Within ML-r2SCAN meta-GGA, Ru2Mo3Ni6Fe [#119] is found to have a plasma frequency ωp of 3.27 eV.
CuNi3Ca2Ge4 [#115] was studied in ML-r2SCAN meta-GGA, where its plasma frequency ωp equals 5.01 eV.
Within ML-r2SCAN meta-GGA, La6Y5W [Immm] is found to have a plasma frequency ωp of 2.34 eV.
Pd29Zn2Yb4Se12 [#227] was studied in ML-r2SCAN+rVV10, where its plasma frequency ωp equals 1.75 eV.
Within ML-r2SCAN meta-GGA, Mn2La12SbO [#123] is found to have a plasma frequency ωp of 2.34 eV.
Within ML-r2SCAN meta-GGA, CaAg4Au8 [I4/mmm] is found to have a plasma frequency ωp of 5.69 eV.
Al8Hf [#139] was studied in ML-r2SCAN meta-GGA, where its plasma frequency ωp equals 5.94 eV.
Ga8In4GdSr6 [#8] was studied in ML-r2SCAN meta-GGA, where its plasma frequency ωp equals 2.38 eV.
Within ML-r2SCAN meta-GGA, AlCuFe [#12] is found to have a plasma frequency ωp of 4.75 eV.
Al8YCa3 [#107] was studied in ML-r2SCAN meta-GGA, where its plasma frequency ωp equals 3.67 eV.
Ga2Sr3Ge3 [#63] was studied in ML-r2SCAN meta-GGA, where its plasma frequency ωp equals 2.02 eV.
Within ML-r2SCAN meta-GGA, Mg2CuAs [Cmcm] is found to have a plasma frequency ωp of 3.30 eV.
Within ML-r2SCAN meta-GGA, SrMgAl3Ge3Rh2 [#26] is found to have a plasma frequency ωp of 3.46 eV.
SnIrRuZr [#119] was studied in ML-r2SCAN meta-GGA, where its plasma frequency ωp equals 4.68 eV.
Within ML-r2SCAN meta-GGA, AlCo2SnRh2 [Pc] is found to have a plasma frequency ωp of 3.19 eV.
Within ML-r2SCAN meta-GGA, ZrClB [#63] is found to have a plasma frequency ωp of 2.71 eV.
Within ML-r2SCAN meta-GGA, Ga2Zn2Pt2Sn [#166] is found to have a plasma frequency ωp of 6.60 eV.
Within ML-r2SCAN meta-GGA, In7Pd4Y3 [#12] is found to have a plasma frequency ωp of 3.59 eV.
Within ML-r2SCAN meta-GGA, SeO [Pm-3m] is found to have a plasma frequency ωp of 6.31 eV.
Ga2MgSi2 [#164] was studied in ML-r2SCAN, from the Fermi surface, where its mean plasma frequency equals 3.54 eV.
La4SiMgTe2 [#10] was studied in ML-r2SCAN+rVV10, where its plasma frequency ωp equals 2.09 eV.
Sc7B10S2 [#187] was studied in ML-r2SCAN meta-GGA, where its plasma frequency ωp equals 3.15 eV.
VNi3Sn4Pt2 [P42/mmc] was studied in ML-r2SCAN meta-GGA, where its plasma frequency ωp equals 2.84 eV.
Sn2In3RhHf3 [#189] was studied in ML-r2SCAN meta-GGA, where its plasma frequency ωp equals 2.83 eV.
Within ML-r2SCAN meta-GGA, SnPt8Ba3 [#160] is found to have a plasma frequency ωp of 2.96 eV.
Within ML-r2SCAN+rVV10, SnFeSr [#129] is found to have a plasma frequency ωp of 1.05 eV.
Ru2Hf6B [#189] was studied in ML-r2SCAN meta-GGA, where its plasma frequency ωp equals 2.92 eV.
Within ML-r2SCAN meta-GGA, Ru2Hf3Mg [#123] is found to have a plasma frequency ωp of 2.46 eV.
GaRh2CaSi [#129] was studied in ML-r2SCAN meta-GGA, where its plasma frequency ωp equals 4.29 eV.
SbGeAs4 [#11] was studied in ML-r2SCAN+rVV10, where its plasma frequency ωp equals 2.91 eV.
Y4Rh2IrGa [P4/mmm] was studied in ML-r2SCAN meta-GGA, where its plasma frequency ωp equals 4.47 eV.
Within ML-r2SCAN meta-GGA, Nb2La3O [#62] is found to have a plasma frequency ωp of 2.07 eV.